ML-r²SCAN+U and HSE06 predicts that SrLaFeGeO6 (Pc) has a total (electronic + ionic) dielectric constant of 26.6. ML-HSE06 predicts that antisite Ti on the N sublattice (Ti_{N}) in Ca5Ti2N6 (C2/c) (remark: further charges may be stable) has an ε(0/1+) − E_v of 1.72 eV. ML-r²SCAN+rVV10 gives single-layer GaTe/RuO2(110) an unrelaxed work of adhesion of 0.40 J m⁻². an ML model of the study of adsorption in HSE06+D4 (starting from r²SCAN+rVV10's structures) gives the (100) surface of Ba2YOsO6 (Fm-3m) a HSE06+D4 adsorption energy of sulfur of -1.05 eV. an ML model of the study of adsorption in HSE06 (starting from r²SCAN+rVV10's structures) predicts that a (001)-oriented Ca4P2S surface (I4/mmm) has a H adsorption energy (HSE06) of 1.00 eV. ML-r²SCAN+rVV10 predicts that BaMoO4(001) (I41/a) grown on Bi2Te2Se(0001) (R-3m) (remark: this method failed a lab check) has a work of interfacial separation of 0.30 J m⁻². ML-r²SCAN predicts that Ba3ZrSn2O9 (P-3m1) has a total (electronic + ionic) dielectric constant of 23.3. ML-r²SCAN gives YNiPtGa (P63mc) an estimated VBM–CBM gap of 0.00 eV. ML-BEEF-vdW, on RPBE's structures gives a (0001)-oriented LaScMo6C5 surface (P3m1) a ΔE_ads of H* (DFT, BEEF-vdW) of -0.77 eV. ML-r²SCAN gives a (001)-oriented Ni2Cu10SAu11 surface (P4mm) a surface energy γ of 0.64 J m⁻². ML-r²SCAN gives LiCrGe2O6 pyroxene (at 300 K) an isotope-pure lattice thermal conductivity (LTC) of 4.7 W/m-K. ML-r²SCAN+rVV10 with HSE06 band edges gives a missing N atom (V_{N}) in C20H14N2 (P-1) (remark: further charges may be stable) an ε(0/1+) − E_v of 0.38 eV.